These calculated values have been blurred a little, so none is exact

An extra, interstitial H atom beside Sn at an In site in zinc-blende InP was studied in approximate HSE06, where its binding energy with the Fermi level at the conduction band's bottom equals 0.65 eV.
Sn replacing a Si atom beside Ga substituting for Si in alpha-quartz SiO2 was studied in approximate HSE06 (remark: the host may rearrange around Ga_Si–Sn_Si(+1)), where its binding energy at E_F = the valence band's top equals -0.04 eV.
A nearest-neighbor pair of Sc on the Al site and Ge on the Al site in wurtzite AlN [P63mc] was studied in approximate HSE06, where its Fermi-level-dependent binding energy at mid-gap equals -0.27 eV.
W in interstitial configuration, q = +6 in β-Ga2O3 was studied in approximate r2SCAN (remark: r2SCAN's barrier changed by +0.30 eV from the smaller supercell to the larger, so it may not be converged in the cell's size; The r2SCAN search in 90 sites also met a path whose top is at only about 1.7 eV), where its long-range migration barrier (along [0 1 0]) equals 2.44 eV.
Within approximate HSE06, a H_i interstitial beside carbon on the gallium site in wurtzite GaN is found to have a complex binding energy, C_Ga(+1) + H_i(-1) → C_Ga–H_i(0) of 3.54 eV.
Within approximate HSE06, the nearest-neighbour pair of Hf at a site normally held by Al and an interstitial H atom in θ-Al2O3 is found to have a binding energy evaluated at mid-gap of -0.3 eV.
The Ti_Si substitutional defect with P at a site normally held by Si as its nearest neighbour in β-Si3N4 was studied in approximate HSE06 (remark: some electrons of P_Si–Ti_Si(-4) may be the host's own; P_Si–Ti_Si(-4) may not be converged; some electrons of P_Si–Ti_Si(-5) may be the host's own; P_Si–Ti_Si(-5) may not be converged), where its (-4/-5) level measured from the valence band maximum equals 6.03 eV.
Within approximate r2SCAN, boron migration by the interstitial mechanism in TaC [Fm-3m] (rock-salt) is found to have a hopping barrier for long-range diffusion (in all three dimensions) of 1.57 eV.
Within approximate HSE06, the B_C-P_Si complex in 4H-SiC is found to have an equilibrium binding energy at mid-gap of 1.2 eV.
A complex of the Na-on-Zn substitution and N at a site normally held by O at nearest-neighbour separation in wurtzite ZnO was studied in approximate HSE06 (remark: N_O–Na_Zn(+4) may not be converged; the host may rearrange around N_O(+3); a level of Na_Zn may be missing), where its pair binding energy (N_O(+3) + Na_Zn(-1) + 2 h⁺ → N_O–Na_Zn(+4)) equals 3.3 eV.
Migration of interstitial C in WSe2 [P63/mmc] (bulk 2H, charge 0) was studied in approximate r2SCAN, where its hopping barrier for long-range diffusion (within the (0 0 1) plane) equals 2.28 eV.
Y on the Hf sublattice as a nearest neighbour of the Sc-on-Hf substitution in monoclinic HfO2 was studied in approximate HSE06, where its transition level above valence band (0/-2) equals 1 eV.